These calculated values have been blurred a little, so none is exact.

System: Ge on Ga's site next to Mg on Ga's site in wurtzite GaN (P63mc); functional: approximate HSE; E_bind (neutral pair from neutral constituents, positive = bound): 4.1 eV.
As for Hf on Al's site next to Hf on Al's site in rhombohedral LaAlO3 (R-3c) (remark: the host may rearrange around Hf_Al–Hf_Al(0); the host may rearrange around Hf_Al–Hf_Al(-1); at or just beyond a band edge in HSE06), the trap level Et − Ev (0/−) with approximate HSE comes out at about 5.7 eV.
Using approximate r2SCAN+rVV10 with HSE06 band edges, we find that the valence band offset ΔEv (positive if lower in MgTe2) for triclinic HfZrO4(001) [baddeleyite (001)]/MgTe2(100) is -3.63 eV.
Evaluating the valence band offset ΔEv (positive if lower in LaYO3) for ZnSe(100)/LaYO3(100) with approximate r2SCAN+rVV10 with HSE06 band edges gives 2.04 eV.
Question: For S on O's site next to interstitial F in α-quartz SiO2 (P3221) (remark: F_i can rearrange into a lower defect), what is the E_bind (EF = Ev + Eg/2, positive = bound) in approximate HSE? Answer: 0.42 eV.
Approximate r²SCAN predicts the E_bind ((Al_Hf-Si_Hf)^{2+} formed from Al_Hf^{+} + Si_Hf^{+}, positive = bound) for the Al–Si complex (Al_Hf–Si_Hf) in hafnium zirconate (HfZrO4) (Pc, ordered alloy) (remark: the host may rearrange around Al_Hf–Si_Hf(+2); the host may rearrange around Al_Hf(+1)) to be about 0.7 eV.
Within the approximate HSE approximation, the E_bind (p-type limit, EF = Ev, positive = bound) for the Mg–vacancy complex (Mg_B–V_B) in boron nitride (BN) (F-43m) (remark: Mg_B–v_B(+1) can rearrange into a lower defect; the host may rearrange around Mg_B–v_B(+1); Mg_B–v_B can rearrange into a lower defect) takes the value about 1.47 eV.
According to approximate r2SCAN+rVV10 with HSE06 band edges, the electron injection barrier for TiSi2(010) (Cmcm) on top of Ba3W2O9(01-12) (remark: this method failed a lab check: a barrier's change between two metals on one substrate) equals 0.88 eV.
